# Neural-network predictions for real and hypothetical materials

ML-r²SCAN gives monoclinic Li3Ce2MnS6 (C2/m, no. 12) an elastic constant (C12) of 32 GPa.

ML-r²SCAN predicts that Ga4CuIn3 (P4/mmm) has an elastic constant (C12) of 49 GPa.